Estimated by a model fitted to DFT

ML-predicted HSE06 run on HfSiO4 in I41/amd, Lu on Hf's site next to Mg on Si's site (remark: shallow levels aren't counted) finished: (−/2−) charge transition level above the VBM = 1.92 eV
ML-HSE06 run on wurtzite GaN in P63mc, W on Ga's site next to Zr on Ga's site finished: binding energy for W_Ga³⁺ + Zr_Ga⁺ -> (W_Ga–Zr_Ga)⁴⁺ (> 0 is attractive) = -1.31 eV
ML-predicted r2SCAN run on 4H-silicon carbide, diffusion of carbon-site zinc via carbon vacancies, q=+2 finished: migration barrier = 4.19 eV
surrogate HSE06 run on monoclinic ZrO2 in P21/c, Sc on Zr's site next to interstitial Fe finished: binding energy for Sc_Zr⁻ + Fe_i³⁺ -> (Sc_Zr–Fe_i)²⁺ (> 0 is attractive) = 1.02 eV
ML-predicted HSE06 run on α-Al2O3 in R-3c, interstitial Co next to interstitial Mn finished: binding energy for neutral pair from neutral constituents (> 0 is attractive) = 1.1 eV
ML-HSE06 run on rhombohedral LaAlO3 in R-3c, Mo on Al's site next to interstitial Be (remark: shallow levels aren't counted) finished: (4+/3+) charge transition level above the VBM = 2.5 eV
ML-estimated HSE06 run on HZO in Pc, V_Hf–Cu_i center, an ordered alloy (remark: shallow levels aren't counted) finished: (2−/3−) charge transition level above the VBM = 3.45 eV
ML-HSE06 run on gallium phosphide, O_P–Ga_i center finished: binding energy for EF = Ev + Eg/2 (> 0 is attractive) = 1.4 eV
estimated r2SCAN run on rutile titanium dioxide, bromine interstitial migration, q=+3 finished: migration barrier = 1.18 eV
ML-r2SCAN run on α-quartz silica, selenium interstitial migration, q=0 finished: migration barrier = 0.67 eV
surrogate HSE06 run on cuprite (cuprous oxide), V_O–N_i center (remark: shallow levels aren't counted) finished: (+/0) charge transition level above the VBM = 0.67 eV
estimated HSE06 run on aluminum nitride, As_N–Fe_i center finished: binding energy for As_N⁰ + Fe_i⁰ -> (As_N–Fe_i)⁰ (> 0 is attractive) = 0.34 eV
ML-predicted HSE06 run on indium phosphide, N_P–V_P center (remark: shallow levels aren't counted) finished: (3+/+) charge transition level above the VBM = 0.28 eV
ML-predicted HSE06 run on germanium, F_Ge–Ru_Ge center finished: binding energy for n-type limit, EF = Ec (> 0 is attractive) = 1.65 eV
ML-HSE06 run on monoclinic hafnium oxide in P2_1/c, Cu_i–Cu_i center finished: binding energy for Cu_i⁻ + Cu_i⁺ -> (Cu_i–Cu_i)⁰ (> 0 is attractive) = 1.02 eV
estimated HSE06 run on rutile tin dioxide, Ca_Sn–F_O center finished: binding energy for Ca_Sn⁻ + F_O⁺ -> (Ca_Sn–F_O)⁰ (> 0 is attractive) = 1.24 eV
ML-predicted HSE06 run on cadmium telluride, Se_Te–Si_Cd center (remark: shallow levels aren't counted) finished: (2+/0) charge transition level above the VBM = 1.15 eV
ML-HSE06 run on orthorhombic yttrium fluoride, palladium interstitial migration, q=+2 finished: migration barrier = 1.7 eV
ML-estimated r2SCAN run on zinc oxide, ruthenium interstitial migration, q=+4 finished: migration barrier = 1.57 eV
ML-predicted r2SCAN run on Ag in Fm-3m, Zn migration by the vacancy mechanism, fcc, on Ag's site, paired with a vacancy of Ag finished: migration barrier = 0.58 eV
ML-estimated HSE06 run on c-boron nitride, K_B–V_B center (remark: shallow levels aren't counted) finished: (3−/4−) charge transition level above the VBM = 4.34 eV
ML-estimated HSE06 run on C in Fd-3m, Si on C's site next to interstitial Cu (remark: shallow levels aren't counted) finished: (+/0) charge transition level above the VBM = 3.35 eV
ML-predicted r2SCAN run on zinc-blende boron arsenide, calcium interstitial migration, q=+2 finished: migration barrier = 1.93 eV
ML-estimated HSE06 run on diamond cubic Si in Fd-3m, interstitial Cr next to interstitial K finished: binding energy for Cr_i⁰ + K_i⁺ -> (Cr_i–K_i)⁺ (> 0 is attractive) = 0.31 eV